Surrogate-model predictions

Mn5Ge3(10-10) (P6_3/mcm)/Au(111) (Fm-3m) interface | surrogate r2SCAN+rVV10 | work of separation 2.39 J/m²
Fm-3m SrF2(111) on Cmc21 Cs2Se3(110) | surrogate r2SCAN+rVV10 | work of separation 0.23 J/m²
TaN(10-10) (P-6m2)/SrCuAs(10-12) (P6_3/mmc) interface | surrogate r2SCAN+rVV10 (remark: this method failed a lab check: work of separation) | work of separation 1.21 J/m²
Si-terminated 312 MAX-structured Ti3SiC2(0001) covered by Ir(001) | surrogate r2SCAN+rVV10 (remark: this method has passed no lab check, and failed one on pairs that react) | work of separation 6.05 J/m²
I4/mcm CuAl2(101) on Fm-3m Cu(100) | surrogate r2SCAN+rVV10 | work of separation 2.99 J/m²
TiN(001) on GaPO4(01−12) (berlinite structure) | surrogate r2SCAN+rVV10 (remark: this method failed a lab check: a work of adhesion's change between two substrates) | work of separation 0.81 J/m²
P6/mmm SrPd5(10-10) on Pm-3m HfRu(110) | surrogate r2SCAN+rVV10 | work of separation 4.36 J/m²
ζ-Fe2N-structured Mo2C(101) covered by Pt(001) | surrogate r2SCAN+rVV10 (remark: this method has passed no lab check, and failed one on pairs that react) | work of separation 4.57 J/m²
CuBS2(110) (I-42d)/RbAlF4(100) (P4/mbm) interface | surrogate r2SCAN+rVV10 | work of separation 0.27 J/m²
Ti(0001) (P6_3/mmc)/LaRu2(100) (Fd-3m) interface | surrogate r2SCAN+rVV10 | work of separation 4.26 J/m²
MnP-structured PtSi(111) covered by La(001) | surrogate r2SCAN+rVV10 (remark: this method has passed no lab check, and failed one on pairs that react) | work of separation 3.1 J/m²
Mo3Te4(10-11) (R-3)/Ir(100) (Fm-3m) interface | surrogate r2SCAN+rVV10 | work of separation 2.19 J/m²
Pm-3m MgPd(111) on R-3 YI3(0001) | surrogate r2SCAN+rVV10 (remark: this method failed a lab check: work of separation) | work of separation 0.57 J/m²
DyH2(111) (Fm-3m)/Li(111) (Im-3m) interface | surrogate r2SCAN+rVV10 | work of separation 1.02 J/m²
ZrGe(010) (Pnma)/Ag3AsSe3(11-20) (R3c) interface | surrogate r2SCAN+rVV10 (remark: this method failed a lab check: work of separation) | work of separation 1.62 J/m²
Fm-3m Co2MnGa(110) on Pm-3m ScRh3(110) | surrogate r2SCAN+rVV10 | work of separation 4.38 J/m²
Cu3Al(100) (Pmmn)/Ga(001) (Cmce) interface | surrogate r2SCAN+rVV10 | work of separation 2.14 J/m²
Nb-terminated 211 MAX-structured Nb2AlC(0001) covered by Na(110) | surrogate r2SCAN+rVV10 (remark: this method has passed no lab check, and failed one on pairs that react) | work of separation 1.46 J/m²
Ag2BaGeS4(001) (I-42m)/PbF4(001) (I4/mmm) interface | surrogate r2SCAN+rVV10 | work of separation 0.62 J/m²
P4/mmm CuAu(001) on Cmcm Nb2B3(111) | surrogate r2SCAN+rVV10 | work of separation 3.46 J/m²
Im-3m Ta(100) on P63/mmc Nb2AlC(10-10) | surrogate r2SCAN+rVV10 | work of separation 2.94 J/m²
PdCoO2(0001) (R-3m)/La(0001) (P6_3/mmc) interface | surrogate r2SCAN+rVV10 | work of separation 5.36 J/m²
R-3m RbYS2(0001) on R-3m GaGeTe(0001) | surrogate r2SCAN+rVV10 | work of separation 0.2 J/m²
ZrGe2(001) (Cmcm)/NaCl(110) (Fm-3m) interface | surrogate r2SCAN+rVV10 (remark: this method failed a lab check: work of separation) | work of separation 0.46 J/m²